formula & symmetry & method & resistivity at 300 K [μΩ cm] \\
\hline
PtSnBi & P2/m & ML-DFT-r2SCAN & 19.1 \\
ZrIr3 & P63/mmc & ML-DFT-r2SCAN & 19.4 \\